Estimated by a model fitted to DFT

With ML-predicted r2SCAN+rVV10, we obtain for YRh$_2$ (100) (Fd$\bar{3}$m) on a Hf$_2$Si (101) (I4/mcm) substrate a separation work of 4.18 J m-2.

With ML-predicted r2SCAN+rVV10, we obtain for Fe$_4$N (100) (Pm$\bar{3}$m) on a Ti$_2$AlC (0001) (P6$_3$/mmc) substrate a separation work of 4.37 J m-2.

Calculations on I4/mmm In(110) on I4/m Ti5Te4(110) with ML-predicted r2SCAN+rVV10 yield a separation work of 0.67 J m-2.

Calculations on Fd-3m SrPd2(100) on P63/mmc NiSb(10-11) with ML-predicted r2SCAN+rVV10 yield a separation work of 2.31 J m-2.